Estimates, from a fitted model

ML-estimated thermal conductivity κ [W m⁻¹ K⁻¹]:
BeAl1.99Cr0.01O4 is 31.2
H2O2Sr is 8.1
Cu2F10S is 1.40
Cu3NbS3.26Se0.74 is 2.90
Al0.8V0.2F3 is 4.55
CdGdS2 is 1.53
AgTl2I2.8Cl0.2 is 0.193
Na10Ti4S13 is 1.38